Estimates for ideal, clean interfaces

[ML-estimated r2SCAN+rVV10] Imma Zn2SnO4(010) [spinel (110)] on P-4m2 InGaAs2(100) [zincblende (110)]: separation work = 1.43 J/m2
[ML-estimated r2SCAN+rVV10] P63/mmc Hf2S(0001) on Fm-3m SnTe(111) (remark: this method failed a lab check: work of separation): separation work = 2.78 J/m2
[ML-estimated r2SCAN+rVV10] Pt2Si(112) (I4/mmm) on CoAl2O4(110) (Fd-3m) (remark: this method failed a lab check: work of separation): separation work = 1.47 J/m2
[ML-estimated r2SCAN+rVV10] MgGeP2(110) (I-42d) on NaF(100) (Fm-3m): separation work = 0.4 J/m2
[ML-estimated r2SCAN+rVV10] Pm-3m Ni3Si(111) on P63/mmc Li3As(0001) (remark: this method failed a lab check: work of separation): separation work = 1.31 J/m2
[ML-estimated r2SCAN+rVV10] I-43d Y2C3(100) on P4mm BaTiO3(100) (remark: this method failed a lab check: work of separation): separation work = 2.44 J/m2
[ML-estimated r2SCAN+rVV10] Co2FeAl(111) (Fm-3m) on Zr2Se(100) (Pnnm): separation work = 3.01 J/m2
[ML-estimated r2SCAN+rVV10] VRh3(110) (Pm-3m) on CuAu(110) (P4/mmm): separation work = 3.66 J/m2
[ML-estimated r2SCAN+rVV10] Mg(0001) (P63/mmc) on NdScO3(100) (Pnma) (remark: this method failed a lab check: work of separation): separation work = 1.04 J/m2
[ML-estimated r2SCAN+rVV10] P4/nmm LaSF(001) on Pbca PdSe2(001): separation work = 0.63 J/m2
[ML-estimated r2SCAN+rVV10] TiC(100) (Fm-3m) on Be(10-10) (P63/mmc): separation work = 2.65 J/m2
[ML-estimated r2SCAN+rVV10] Rh(100) (Fm-3m) on InGaAs2(100) (P-4m2) [zincblende (110)] (remark: this method failed a lab check: work of separation): separation work = 3.23 J/m2